Rough figures, taken from calculations and perturbed at random

approximate HSE06 run on Sc2O3 (space group Ia-3), zinc migration by the vacancy mechanism, bixbyite, on Sc's site, paired with a vacancy of Sc, charge -4 (remark: The guest and the vacancy have formal charges of one sign, so they may repel, and be kept together only by the definition) finished: long-range migration barrier (in all three dimensions) = 2.16 eV
approximate HSE06 run on AlAs (space group F-43m), migration of interstitial Br, zinc-blende, charge -1 finished: hopping barrier for long-range diffusion (in all three dimensions) = 0.93 eV